# Neural-network predictions for materials that may not exist

Task: estimate the ML-r2SCAN result for Ba2Zn3Ge4Co (P-4m2).
Answer: lowest bare plasma energy over all polarisations 1.74 eV